Estimated by a model fitted to DFT

Crystal & Theory & Remark & Work of separation [J/m^2] \\
\hline
Cr$_2$AlC(0001) (P6$_3$/mmc) on TiIr$_3$(111) (Pm$\bar{3}$m) & ML-estimated r²SCAN+rVV10 & - & 6.44 \\
Zn(0001)/Ta-ended Ta$_2$AlC(0001) & ML-estimated r²SCAN+rVV10 & this method has passed no lab check, and failed one on pairs that react & 3.54 \\
Pm-3m Sr3SnO(100) on Pca21 ZrO2(100) & ML-estimated r²SCAN+rVV10 & this method failed a lab check: work of separation & 1.79 \\
Fm-3m Ag(111) on Pnma YF3(010) & ML-estimated r²SCAN+rVV10 & this method failed a lab check: work of separation & 0.38 \\
HfW$_2$(100) (Fd$\bar{3}$m) on W(110) (Im$\bar{3}$m) & ML-estimated r²SCAN+rVV10 & - & 5.63 \\
Hf$_2$Si(211) (I4/mcm) on Pd$_7$Se$_4$(110) (P2$_1$2$_1$2) & ML-estimated r²SCAN+rVV10 & - & 3.6 \\
TaSi$_2$(10$\bar{1}$0) (P6$_4$22) on Mg(0001) (P6$_3$/mmc) & ML-estimated r²SCAN+rVV10 & - & 1.97 \\
Pd$_3$Sn(110) (Pm$\bar{3}$m) on SrAu$_2$O$_4$(110) (I4$_1$/a) & ML-estimated r²SCAN+rVV10 & this method failed a lab check: work of separation & 2.42 \\
Pt(111) (Fm$\bar{3}$m) on CaH$_2$(011) (Pnma) & ML-estimated r²SCAN+rVV10 & this method failed a lab check: work of separation & 2.36 \\
CoGa$_3$(100) (P4$_2$/mnm) on TiN(100) (Fm$\bar{3}$m) & ML-estimated r²SCAN+rVV10 & - & 1.62 \\
CuZn(110)/MoB$_2$(10$\bar{1}$4) & ML-estimated r²SCAN+rVV10 & this method has passed no lab check, and failed one on pairs that react & 2.9 \\
ZnV$_2$O$_6$(001) (C2/m) on ScAlN$_2$(110) (Pmc2$_1$) [wurtzite (10-10)] & ML-estimated r²SCAN+rVV10 & - & 2.11 \\
Pm-3m FeNi3(100) on Pnma NiGe(011) & ML-estimated r²SCAN+rVV10 & - & 3.26 \\
LaAsTe(001) (Pnma) on RbDyO$_2$(10$\bar{1}$1) (R$\bar{3}$m) & ML-estimated r²SCAN+rVV10 & - & 0.75 \\
GaF$_3$(01$\bar{1}$2) (R$\bar{3}$c) on LaBO$_3$(101) (Pnma) & ML-estimated r²SCAN+rVV10 & - & 1.14 \\
Pm-3m CsBr(100) on R3m RbIO3(11-20) & ML-estimated r²SCAN+rVV10 & - & 0.28 \\